Machine-learning estimates, not calculations

formula & functional & work of separation [J/m²] \\
\hline
Im-3m Ta(111) on P63/mmc Ti3AlC2(0001) & surrogate r2SCAN+rVV10 & 3.87 \\